Calculated results with some random noise added

* zinc-blende ZnS (F-43m), Ag on Zn's site next to a vacancy of Zn: approximate HSE06 (remark: the host may rearrange around Ag_Zn–v_Zn(0); Ag_Zn–v_Zn can rearrange into a lower defect) neutral binding energy 0.48 eV